Approximate values from a learned model for real and hypothetical materials:

ML-r²SCAN+rVV10 run on monolayer WSSe (Se side down) on Co(0001) finished: unrelaxed separation energy per unit area = 0.94 J/m^2
ML-r²SCAN+rVV10 run on 1L α-In2Se3 (tetrahedral In down) in contact with Al(100) finished: unrelaxed separation energy per unit area = 0.29 J/m^2
ML-r²SCAN+rVV10 run on 1L InSe in contact with Ir(111) finished: unrelaxed separation energy per unit area = 0.91 J/m^2
ML-r²SCAN+rVV10 run on 1L α-In2Se3 (tetrahedral In down) in contact with Ag(100) finished: unrelaxed separation energy per unit area = 0.56 J/m^2
ML-r²SCAN+rVV10 run on 1L ZrS2 in contact with Nb(110) finished: unrelaxed separation energy per unit area = 2.94 J/m^2
ML-r²SCAN+rVV10 run on 1L BiOCl in contact with CoSi2(110) finished: unrelaxed separation energy per unit area = 0.27 J/m^2
ML-r²SCAN+rVV10 run on monolayer SnO on HfTe2 finished: unrelaxed separation energy per unit area = 0.20 J/m^2
ML-r²SCAN+rVV10 run on 1L h-BN in contact with Cu3Au(111) finished: unrelaxed separation energy per unit area = 0.41 J/m^2
ML-r²SCAN+rVV10 run on monolayer HfS2 on Re(10-10) finished: unrelaxed separation energy per unit area = 2.18 J/m^2
ML-r²SCAN+rVV10 run on 1L MoSSe (S side down) in contact with IrTe2 finished: unrelaxed separation energy per unit area = 0.32 J/m^2
ML-r²SCAN+rVV10 run on 1L α-In2Se3 (octahedral In down) in contact with VN(100) finished: unrelaxed separation energy per unit area = 0.75 J/m^2
ML-r²SCAN+rVV10 run on monolayer PbI2 on Bi(0001) finished: unrelaxed separation energy per unit area = 0.21 J/m^2
ML-r²SCAN+rVV10 run on monolayer PtSe2 on As(0001) finished: unrelaxed separation energy per unit area = 0.29 J/m^2
ML-r²SCAN+rVV10 run on 1L PtTe2 in contact with Td-WTe2 finished: unrelaxed separation energy per unit area = 0.27 J/m^2
ML-r²SCAN+rVV10 run on 1L h-BN in contact with Nb(110) finished: unrelaxed separation energy per unit area = 1.01 J/m^2
ML-r²SCAN+rVV10 run on 1L MoTe2 in contact with TiSe2 finished: unrelaxed separation energy per unit area = 0.30 J/m^2
ML-r²SCAN+rVV10 run on 1L MoSe2 in contact with PdTe2 finished: unrelaxed separation energy per unit area = 0.29 J/m^2
ML-r²SCAN+rVV10 run on 1L Bi2Te3 in contact with CuZn(110) finished: unrelaxed separation energy per unit area = 0.79 J/m^2
ML-r²SCAN+rVV10 run on monolayer PdSe2 on TaN(100) finished: unrelaxed separation energy per unit area = 3.73 J/m^2
ML-r²SCAN+rVV10 run on 1L α-In2Se3 (tetrahedral In down) in contact with NiSi2(110) finished: unrelaxed separation energy per unit area = 0.33 J/m^2
ML-r²SCAN+rVV10 run on 1L Bi2Se3 in contact with ZrSiS finished: unrelaxed separation energy per unit area = 0.30 J/m^2
ML-r²SCAN+rVV10 run on monolayer MoSSe (Se side down) on Rh(111) finished: unrelaxed separation energy per unit area = 1.40 J/m^2
ML-r²SCAN+rVV10 run on 1L TiS3 in contact with Pt(111) finished: unrelaxed separation energy per unit area = 1.56 J/m^2
ML-r²SCAN+rVV10 run on 1L BiOI in contact with WSi2(110) finished: unrelaxed separation energy per unit area = 0.60 J/m^2
ML-r²SCAN+rVV10 run on 1L PtSe2 in contact with CuZn(110) finished: unrelaxed separation energy per unit area = 0.92 J/m^2
ML-r²SCAN+rVV10 run on monolayer Bi2Te3 on Pd(111) finished: unrelaxed separation energy per unit area = 1.86 J/m^2
ML-r²SCAN+rVV10 run on monolayer GaTe on MoSi2(110) finished: unrelaxed separation energy per unit area = 0.81 J/m^2
ML-r²SCAN+rVV10 run on 1L SnSe2 in contact with Pt(100) finished: unrelaxed separation energy per unit area = 3.19 J/m^2
ML-r²SCAN+rVV10 run on monolayer Sb2Te3 on TiN(110) finished: unrelaxed separation energy per unit area = 1.62 J/m^2
ML-r²SCAN+rVV10 run on 1L GeS in contact with Pd(100) finished: unrelaxed separation energy per unit area = 2.96 J/m^2
ML-r²SCAN+rVV10 run on 1L GeS in contact with Ag(100) finished: unrelaxed separation energy per unit area = 0.82 J/m^2
ML-r²SCAN+rVV10 run on 1L PtSe2 in contact with Sc(0001) finished: unrelaxed separation energy per unit area = 3.81 J/m^2